1. amorphous indium tin gallium oxide (In0.58Sn0.27Ga0.15O1.635): ML-r2SCAN+rVV10 (remark: a learned potential made the glass) formation energy -1.81 eV/atom
2. amorphous boron yttrium aluminum oxide (Y/(B+Y+Al) = 0.25, Al/(B+Y+Al) = 0.1): ML-r2SCAN+rVV10 (remark: a learned potential made the glass) formation energy -2.98 eV/atom
3. a-Zn0.56Al0.36In0.08Ox: ML-r2SCAN+rVV10 (remark: a learned potential made the glass) formation energy -2.23 eV/atom
4. amorphous As40Ga10Sb19Se31: ML-r2SCAN+rVV10 (remark: a learned potential made the glass) formation energy -0.10 eV/atom
5. amorphous Hf74Mg22Al4 oxynitride with 27% N: ML-r2SCAN+rVV10 (remark: a learned potential made the glass) formation energy -3.01 eV/atom
6. a-NbZrTaOx (Nb:Zr:Ta = 90:7:3): ML-r2SCAN+rVV10 (remark: a learned potential made the glass) formation energy -2.90 eV/atom
7. a-Ge–Te–S (19 at.% Ge, 56 at.% Te and 25 at.% S): ML-r2SCAN+rVV10 (remark: a learned potential made the glass) formation energy -0.04 eV/atom
8. a-Si-P-O-N (cation ratio Si:P = 96:4, N/(N+O) = 0.58): ML-r2SCAN+rVV10 (remark: a learned potential made the glass) formation energy -1.73 eV/atom